Values estimated by a neural network.

ML-r²SCAN+rVV10 run on P63/mmc Ru(0001) on Pm-3m SrTiO3(110), fit 2 finished: interface dipole potential = 1.1 eV
ML-r2SCAN run on Sc₅Pd₄Rh₆ [#71] finished: speed of sound (transverse waves) = 2.5 km/s
ML-HSE06 + spin-orbit coupling run on GaSb/InGaAs (In content 62.5%) heterojunction grown on InAs(001) finished: estimated bandgap of the second layer = 0.28 eV
ML-r2SCAN run on Mg₃VAl₉Si₅ [#189] finished: vibrational Helmholtz free energy at 600 K = -94 meV/atom
ML-r2SCAN run on Ca₄AlB₄Ir [#160] finished: speed of sound (transverse waves) = 3.0 km/s
ML-r²SCAN+rVV10 and r²SCAN run on ZnCdSeS [#156] finished: maximum longitudinal piezoelectric coefficient e33* = 0.4 C m⁻²
ML-HSE06 run on CaScSiO₄F [#15] finished: estimated smallest direct gap = 6.8 eV
ML-r2SCAN run on Ca₂InAu₃Pt₄ [#115] finished: electronic density of states N(EF) with SO coupling = 0.36 per eV per atom
ML-r2SCAN run on PtCu₄ [#87], (101) slab finished: isotropic surface stress f (tensile positive) = 1.4 N/m
ML-r2SCAN run on Cu₂Ca₃Mg₂ [#65] finished: bulk modulus = 32 GPa
ML-r2SCAN run on Ni₃Al₂Se₂ [#25] finished: Fermi velocity vF (rms) = 3.7 ×10⁵ m/s
ML-r²SCAN+rVV10 with HSE06 band edges run on Ca₄PAsO [#107], vacancy on the arsenic sublattice (V_As), under the most favorable growth conditions for the defect (remark: further charges may be stable) finished: formation energy E_f of the defect with charge 0 for a Fermi level at the top of the valence band = 1.2 eV